Estimates, from a fitted model

# ML-estimated fundamental band gap [eV]; ML-estimated volume modulus [GPa]; ML-estimated Debye temperature [K]; ML-estimated melting point [kelvins]; ML-estimated thermal conductivity [W/m·K]
K2IrO3: 0.36, 58, 271, 1196, 2.55
Mg2ZnN2: 2.06, 108, 549, 1674, 7.2
CsGa0.15Al0.85Mo2O8: 4.05, 29.2, 286, 1278, 2.20
CuTePbF: 1.21, 54, 161, 1039, 0.87
MnSb0.6As1.4O4: 2.94, 48.2, 293, 1016, 1.85
Na2Cd3Ge2Se8: 2.28, 27.4, 176, 928, 0.83
RbTa3Te1.95Se0.05O12: 3.91, 77, 310, 1449, 1.68
Ba2NiS0.97Se0.03O6: 3.83, 79, 357, 1637, 2.39
Na2Zn(SiS3)2: 3.72, 28.5, 280, 990, 1.39
SiAg2HgS4: 2.20, 58, 208, 1131, 0.401
Ca0.02Ba0.98YAuTe3: 1.29, 39.6, 171, 1434, 0.82
Ba2TeC2: 2.44, 34.9, 175, 1479, 1.91
BiBrO0.92S0.08: 2.44, 41.5, 166, 862, 0.91
C0.8Se0.2: 2.36, 22.0, 284, 892, 15.5
Cd2.94Zn0.06Se3O10: 4.47, 64, 290, 1042, 1.71
In0.1Ga1.9HgSe4: 1.91, 40.0, 204, 1158, 1.20
tetragonal BaCs2SiS4 (I-42m, No. 121): 4.13, 23.2, 166, 1290, 0.74
Ba3InClO4: 3.84, 65, 263, 1823, 1.51
MgGeAs2 (magnesium germanium arsenide): 1.49, 63, 296, 1056, 8.4
CsAl3SiO7: 7.15, 81, 504, 1835, 2.54
OAlN4: 5.37, 26.3, 445, 639, 7.6
EuB66: 1.18, 197, 1150, 2359, 44.8
Cs2AgBiBr4.6I1.4: 2.18, 21.9, 131, 811, 0.306
NaGdW1.5S0.5O8: 4.45, 93, 330, 1364, 2.53
Sr3P3BrO8: 6.12, 62, 358, 1520, 1.46
MgO0.02S0.98: 5.38, 77, 543, 2112, 8.5
Cs1.25Rb0.75PtC2: 2.01, 34.1, 178, 1133, 1.85
Tb10S14O: 2.58, 88, 290, 1884, 1.51
Ca2Y2Co4O11: 1.11, 162, 505, 1817, 3.50
Zr0.08Ti0.92S3: 1.06, 47.6, 331, 1297, 3.23
Cs3Cd2S4: 3.29, 22.4, 164, 1149, 0.70
CuGa0.4In0.6Te2: 1.12, 45.7, 208, 1055, 3.50